{"compound": "TlClO7Se", "space_group": "P-1", "method": "ML-r²SCAN+rVV10", "V/N [Å3/atom]": 14.6}